All results below come from a machine-learned surrogate that estimates what the named method would give; none is a calculation or measurement. Some random noise has been added.

With the ML-predicted HSE06 functional, the pair binding energy (energy of the isolated neutral defects minus that of the neutral pair) for an interstitial Li atom and the Na_Ti substitutional defect on neighbouring sites in TiO2 (P42/mnm) works out to about 3.4 eV.
The value we adopt for the ML-predicted HSE06 defect binding energy (pair and separate parts all uncharged, positive means bound) of a complex of Au at an interstitial site and the Cu_i defect at nearest-neighbour separation in wurtzite ZnO is 1.4 eV.
ML-predicted HSE06 | the first-neighbour pair formed by S occupying one O site and the Mn interstitial in ZrO2 (P21/c) (remark: all defects neutral) | pair binding energy | about 0.63 eV
The ML-predicted HSE06 data give the defect-defect binding energy for Pd occupying one Si site paired with one Mg atom in place of a host Si atom at nearest-neighbour distance in β-Si3N4 (remark: all defects neutral) as about 1.4 eV.
The neutral binding energy (referenced to the two isolated neutral defects, positive if pairing is favoured) for the 1NN complex of the B interstitial with one Al atom in place of a host La atom in hexagonal La2O3, according to ML-predicted HSE06, is 2.21 eV.
The ML-predicted HSE06 prediction for the pairing energy (isolated neutral defects minus neutral pair, positive if bound) of a single Cl interstitial and Cd substituting for Cu side by side in cuprite Cu2O is 2.0 eV.
Our ML-predicted HSE06 estimate of the neutral-pair binding energy (positive when the pair is more stable than its separate neutral parts) for an extra Pt atom between lattice sites paired with Bi at a site normally held by Si at nearest-neighbour distance in Si2N2O is 1.7 eV.
The pairwise binding energy that ML-predicted HSE06 assigns to zinc-blende GaP containing S occupying one P site and the Se-on-P substitution as nearest neighbours (remark: all defects neutral) is 0.7 eV.
ML-predicted HSE06 predicts the neutral-pair binding energy (positive when the pair is more stable than its separate neutral parts) for the nearest-neighbour configuration of a single Na adatom and P on the Mo sublattice in monolayer MoS2 to be 2.1 eV.
The ML-predicted HSE06 prediction for the neutral-state binding energy of a single Cr atom replacing W next to an empty S lattice site in bulk 2H-WS2 is about 0.7 eV.
Going by ML-predicted HSE06, the neutral-state binding energy for substitutional In on the Si site with Na on the Si sublattice as its nearest neighbour in 3C-SiC should be about -0.29 eV.
ML-predicted HSE06 predicts the defect-pair binding energy (all species neutral, positive for attraction) for the Te_N substitutional defect and Se on the N sublattice side by side in β-Si3N4 to be about 0.2 eV.
For Be at a site normally held by Te as a nearest neighbour of a single Mn atom replacing Te in monolayer MoTe2, we find the ML-predicted HSE06 binding energy (separated minus paired, all defects neutral) to be about 0.6 eV.
For a complex of a single Ag atom replacing Zn and the Ni interstitial at nearest-neighbour separation in ZnS (F-43m), the ML-predicted HSE06 neutral-state binding energy is 3.24 eV.
